Surrogate-model predictions

orthorhombic AlTaO4(010)/cubic PbTe(110) / ML-predicted r²SCAN+rVV10 / work of separation 0.49 J/m2
Ga(010) on Ta2O5(111) (B-type pentoxide structure) / ML-predicted r²SCAN+rVV10 (remark: this method failed a lab check: a work of adhesion's change between two substrates) / work of separation 0.87 J/m2
Pnma Co2Si(100) on P-3m1 PtTe2(0001) / ML-predicted r²SCAN+rVV10 / work of separation 2.23 J/m2
cubic BaS(100)/tetragonal ZnSnSb2(100) / ML-predicted r²SCAN+rVV10 / work of separation 0.28 J/m2
tetragonal AgInS2(101)/tetragonal AgGaSe2(101) / ML-predicted r²SCAN+rVV10 / work of separation 0.83 J/m2
P63/mmc NiAs(10-10) on Pm-3m ScPt(110) / ML-predicted r²SCAN+rVV10 / work of separation 2.07 J/m2
Fd-3m LiGa(111) on P63/mmc Mg(10-11) / ML-predicted r²SCAN+rVV10 / work of separation 0.9 J/m2
hexagonal Er(0001)/orthorhombic FeSe2(101) / ML-predicted r²SCAN+rVV10 (remark: this method failed a lab check: work of separation) / work of separation 3.39 J/m2
R-3m LaCuO2(01-12) on P-4m2 InGaAs2(001) [zincblende (100)] / ML-predicted r²SCAN+rVV10 / work of separation 0.97 J/m2
cubic HoMg(110)/hexagonal Ta3AlC2(0001) / ML-predicted r²SCAN+rVV10 / work of separation 3.27 J/m2
tetragonal BaCu2O2(001)/rhombohedral RbTmO2(0001) / ML-predicted r²SCAN+rVV10 / work of separation 0.54 J/m2
La(001)/Mo5Si3(101) (W5Si3 structure) / ML-predicted r²SCAN+rVV10 (remark: this method has passed no lab check, and failed one on pairs that react) / work of separation 3.29 J/m2
cubic ThTe(110)/tetragonal CaO2(001) / ML-predicted r²SCAN+rVV10 (remark: this method failed a lab check: work of separation) / work of separation 5.81 J/m2
hexagonal NdGa2(10-12)/cubic TlCl(100) / ML-predicted r²SCAN+rVV10 (remark: this method failed a lab check: work of separation) / work of separation 1.09 J/m2
P-421m BaTe3(001) on Pnma SrSnO3(010) / ML-predicted r²SCAN+rVV10 / work of separation 0.41 J/m2
tetragonal MnGa(001)/tetragonal LaCuOSe(101) / ML-predicted r²SCAN+rVV10 (remark: this method failed a lab check: work of separation) / work of separation 1.75 J/m2